{"formula": "Ba3Al2Si2", "sg": "Immm", "xc": "ML-r2SCAN", "vibrational energy at 0 K [meV per atom]": 28.8}
{"formula": "CsIF", "sg": "I4/mmm", "xc": "ML-r²SCAN+rVV10", "vibrational energy at 0 K [meV per atom]": 19.9}
{"formula": "Sr2AuP", "sg": "Fm-3m", "xc": "ML-r2SCAN", "vibrational energy at 0 K [meV per atom]": 20.4}
{"formula": "Ba2CaAl2As4", "sg": "C2/m", "xc": "ML-r²SCAN+rVV10", "vibrational energy at 0 K [meV per atom]": 30.0}
{"formula": "KDyPd6O8", "sg": "Pm-3", "xc": "ML-r2SCAN", "vibrational energy at 0 K [meV per atom]": 59.5}
{"formula": "LaScAg", "sg": "P-62m", "xc": "ML-r2SCAN", "vibrational energy at 0 K [meV per atom]": 19.4}
{"formula": "NaMnInS3", "sg": "Cm", "xc": "ML-r²SCAN+rVV10", "vibrational energy at 0 K [meV per atom]": 35.3}
{"formula": "La3Ir", "sg": "I4/mcm", "xc": "ML-r2SCAN", "vibrational energy at 0 K [meV per atom]": 13.7}
{"formula": "ZnAl", "sg": "Cmcm", "xc": "ML-r2SCAN", "vibrational energy at 0 K [meV per atom]": 31.5}
{"formula": "Mg3Mn3Fe9CuS16", "sg": "P63mc", "xc": "ML-r2SCAN", "vibrational energy at 0 K [meV per atom]": 40.5}
{"formula": "In2SiSe", "sg": "I-42d", "xc": "ML-r²SCAN+rVV10", "vibrational energy at 0 K [meV per atom]": 30.4}
{"formula": "NbSe", "sg": "P4/nmm", "xc": "ML-r²SCAN+rVV10", "vibrational energy at 0 K [meV per atom]": 31.9}
{"formula": "CrMo(PO4)2F2", "sg": "P-6m2", "xc": "ML-r²SCAN+U", "vibrational energy at 0 K [meV per atom]": 88}
{"formula": "Sr21CaGe12", "sg": "Pmc21", "xc": "ML-r2SCAN", "vibrational energy at 0 K [meV per atom]": 19.3}
{"formula": "Bi3AsPd3O14", "sg": "P63mc", "xc": "ML-r2SCAN", "vibrational energy at 0 K [meV per atom]": 67.0}
{"formula": "Sr2GaSnAs", "sg": "P21/m", "xc": "ML-r²SCAN+rVV10", "vibrational energy at 0 K [meV per atom]": 22.0}
{"formula": "Sr5Ir3O12", "sg": "P-62m", "xc": "ML-r2SCAN", "vibrational energy at 0 K [meV per atom]": 59.3}
{"formula": "ScCu10Hg3Se2S12", "sg": "P4/mmm", "xc": "ML-r²SCAN+rVV10", "vibrational energy at 0 K [meV per atom]": 34.1}
{"formula": "ordered Cs0.5Rb0.5SbS2O8", "sg": "P212121", "xc": "ML-r2SCAN", "vibrational energy at 0 K [meV per atom]": 86}
{"formula": "K2Mn3V2O8(CO3)", "sg": "P63/m", "xc": "ML-r²SCAN+U", "vibrational energy at 0 K [meV per atom]": 73.8}
{"formula": "Er2O2S", "sg": "P43212", "xc": "ML-r²SCAN+rVV10", "vibrational energy at 0 K [meV per atom]": 52.1}
{"formula": "KCuAsO4", "sg": "Cmce", "xc": "ML-r2SCAN", "vibrational energy at 0 K [meV per atom]": 64.7}
{"formula": "Ba4CrSn3O12", "sg": "Im-3m", "xc": "ML-r²SCAN+U", "vibrational energy at 0 K [meV per atom]": 55.0}
{"formula": "Na4CdNi5TeO14", "sg": "I-4c2", "xc": "ML-r²SCAN+U", "vibrational energy at 0 K [meV per atom]": 64.9}
{"formula": "Mg2BiSb3O8", "sg": "P63/m", "xc": "ML-r2SCAN", "vibrational energy at 0 K [meV per atom]": 60.8}
{"formula": "Mn2V4Co3H6O21", "sg": "P42/m", "xc": "ML-r²SCAN+U", "vibrational energy at 0 K [meV per atom]": 112}
{"formula": "U(PO4)Cl", "sg": "Cmcm", "xc": "ML-r²SCAN+U", "vibrational energy at 0 K [meV per atom]": 76}
{"formula": "Y14H5C9Cl15", "sg": "P-1", "xc": "ML-r²SCAN+rVV10", "vibrational energy at 0 K [meV per atom]": 71.3}
{"formula": "Sr3Ta2Sb4O18", "sg": "Cc", "xc": "ML-r²SCAN+U", "vibrational energy at 0 K [meV per atom]": 67.4}
{"formula": "NbPt2", "sg": "Cmcm", "xc": "ML-r2SCAN", "vibrational energy at 0 K [meV per atom]": 23.9}
{"formula": "K2NiF4", "sg": "I4/mmm", "xc": "ML-r²SCAN+U", "vibrational energy at 0 K [meV per atom]": 40.7}
{"formula": "CaMgSn2S4", "sg": "P21", "xc": "ML-r²SCAN+rVV10", "vibrational energy at 0 K [meV per atom]": 32.6}